Formula & Symmetry & Functional & Result \\
\hline
C6H7ClO3 & Pnma & ML-r²SCAN+rVV10 & hole mass 6 m_e \\
SnCuY$_{3}$Se$_{7}$ & P6$_{3}$ & ML-r²SCAN+rVV10 & formation energy -1.5 eV/atom \\